Neural-network predictions for real and hypothetical materials (not simulated directly)

* Fm-3m LiH(100) on P-4m2 InGaAs2(100) [zincblende (110)], fit 2: ML-r2SCAN+rVV10 interface dipole -1.2 eV